Predictions of a model fitted to DFT for materials that may not exist:

| crystal | symmetry | theory | result |
|---|---|---|---|
| AgF₃La₃ | Imm2, orthorhombic | ML-r²SCAN | unscreened Drude plasma energy 2.20 eV |
| CSeZr₂ | R3m, rhombohedral | ML-r²SCAN | θD (from mean phonon frequency) 520 K |
| LiCl(100) covered by Al(111) | - | ML-r2SCAN+rVV10 | interfacial dipole shift 0.35 eV |
| CuLi₃Pt₄Sr₂ | P4̄m2, tetragonal | ML-r²SCAN | N(EF) 0.269 per eV per atom |